Output of a DFT surrogate (not calculations):

ML-r2SCAN meta-GGA run on Au8Ge5P11 in P1 finished: bulk modulus B = 90 GPa
ML-HSE06 hybrid DFT run on Cs2KSmCl6 in Fm-3m (remark: 4f levels left out) finished: predicted bandgap = 6.53 eV